Estimates, from a fitted model

Columns: ML-estimated refractive index n; ML-estimated total thermal conductivity [W/(m K)]
RbVMoO6 1.97 1.5
Zr2CuC2O6F6 1.57 2.5
LiN3O5 1.60 2.1
Sr0.99Fe0.01Nd2Mo4O16 (C2/c, #15) 1.98 2.0
MnBr 2.15 2.4
Na2Co2Bi12O21 2.43 1.0
RbZnCl3(H2O)2 1.55 0.9
Rb2CrS4 2.16 1.1
Lu2O2.55N0.45 2.09 4.6
K3Sb0.77Bi1.23Cl9 1.86 0.41
Fe0.56Ca0.14Mg0.2Pb0.1O2H2 1.79 2.1
Rb9Fe3BC18N19 1.60 1.6
TeF6 1.34 1.9
SrH6O4 1.55 2.0
Mn0.9Pb0.1TiO3 2.45 2.7
Sm2AlCoO6 2.18 3.5